Estimates for ideal, clean interfaces

Q: What does estimated r2SCAN+rVV10 give for a hexagonal VP(101̄0)/orthorhombic AlInN₂(010) [wurtzite (10-10)] stack (remark: this method failed a lab check: work of separation)?
A: The work of separation W_sep is 1.77 J/m².

Q: What does estimated r2SCAN+rVV10 give for a tetragonal Sr₂Nb₅O₉(001)/hexagonal Pt₂B(101̄0) stack?
A: The work of separation W_sep is 1.86 J/m².